Task: estimate the ML-r2SCAN result for K3Li(CN)4 (space group R3c).
Answer: energy of zero-point lattice vibrations 79 meV per atom